Predictions of a model fitted to DFT (not calculations):

We ran ML-r2SCAN, quasi-harmonic to first order on Ca2 O8 Pt3 in R-3m and found that its average linear CTE at room temperature (r2SCAN) is 5.0 ppm/°C.